ML estimates for real and hypothetical materials.

La40Cr6Sn9Te20S5 (space group R-3m), (0001) surface by ML-r²SCAN → E_vac − EF 3.26 eV
Lu₂Zn₁₂P₇ (space group P6̄, hexagonal) by ML-r²SCAN → G 39.5 GPa
Al0.75Ga0.25As/Al0.125Ga0.875As on InP(001) by ML-HSE06 + SOC (remark: this method failed a lab check) → valence band offset of the first layer with respect to the second layer -0.36 eV
monolayer WSi2N4 on Ga(010) by ML-r2SCAN+rVV10 with HSE06 band edges (remark: this method failed a lab check) → ΦBn 1.43 eV
CaIn2P4 (space group P4/nbm), interstitial P by ML-r2SCAN+rVV10 with HSE06 band edges (remark: further charges may be stable) → transition level ε(+1/0) measured from the VBM 0.58 eV
CeNiV₂O₈ (space group R3, rhombohedral), at 300 K by ML-r2SCAN+U → lattice contribution to thermal conductivity in the isotopically pure limit 3.21 W/(m·K)
amorphous As27Te37Ga36 by ML-r2SCAN+D3 (remark: a learned potential made the glass) → formation energy -0.21 eV per atom
Ca₂HfTi₂CN₄ (space group Immm, orthorhombic) by ML-r²SCAN → G 119 GPa
CsPd₂P₂ (space group I4/mmm, tetragonal) by ML-r2SCAN, quasi-harmonic to first order → r²SCAN orientation-averaged coefficient of linear thermal expansion at room temperature 20.6 ppm/°C
AlAsP (18.75% P)/In₀.₁₈₇₅Al₀.₃₁₂₅Ga₀.₅As interface, (001) orientation, at the in-plane lattice constant of In₀.₂₅Ga₀.₇₅As by ML-HSE06 + SOC (remark: this method failed a lab check) → valence band offset of the first layer with respect to the second layer -0.40 eV
CaSnF₆(011̄2) (space group R3̄, rhombohedral) by ML-r²SCAN → E_surf 0.39 J m-2
LaGaO2 (space group Fmm2) by ML-r²SCAN → formation energy from the elements -2.68 eV per atom